These calculated values have been blurred a little, so none is exact

crystal & space group & case & functional & remark & result \\
\hline
bixbyite In2O3 & - & vacant In site directly beside substitutional Si on the In site & approximate HSE06 & the host may rearrange around Si_In–v_In(+1) & binding energy with the Fermi level at mid-gap 1.1 eV \\
ZnSe & F-43m & interstitial Mo atom in charge state +3, zinc-blende, unpaired electrons: 3 & approximate r2SCAN & - & migration barrier (in all three dimensions) 1.35 eV \\
monoclinic HfO2 & - & interstitial N & approximate HSE06 & N_i can rearrange into a lower defect & 0/-1 charge-state transition energy above the VBM 2.64 eV \\
diamond cubic Si & - & Bi at a Si site paired with the Si vacancy & approximate HSE06 & - & location of ε(0/-1) above the valence band edge 0.47 eV \\
HfZrO4 & Pc & La_Hf-N_O complex, an ordered alloy & approximate HSE06 & La_Hf–N_O(+4) has rearranged away from the named sites; La_Hf–N_O(+4) may not be converged; the host may rearrange around N_O(+5); N_O(+5) may not be converged & binding energy of the +4 complex 1.45 eV \\
wurtzite AlN & - & complex of substitutional Be on the Al sublattice and a V_Al vacancy & approximate HSE06 & Be_Al–v_Al can rearrange into a lower defect; v_Al can rearrange into a lower defect & binding energy (positive if they attract) (Be_Al(-1) + v_Al(-1) → Be_Al–v_Al(-2)) -0.23 eV \\
TiN & - & S_N with a neighbouring V_N, rock-salt & approximate r2SCAN & - & migration barrier (in all three dimensions) 3.97 eV \\
4H-SiC & - & diffusing Fe interstitials [+2] & approximate r2SCAN & At the highest saddle the closed shell isn't the lowest electronic state; If the spin changes on the way, to 4 unpaired electrons, the barrier in r2SCAN could be as low as 2.48 eV; If the spin changes on the way, to 4 unpaired electrons, the barrier in HSE06 could be as low as 2.27 eV; If the spin changes on the way, to 2 unpaired electrons, the barrier in r2SCAN in the smaller cell could be as low as 2.63 eV & migration barrier (within the (0 0 1) plane) 3.47 eV \\